* 1L-SnS contacted by TaC(100): ML-r2SCAN+rVV10 with HSE06 band edges (remark: this method failed a lab check) n-SBH 0.54 eV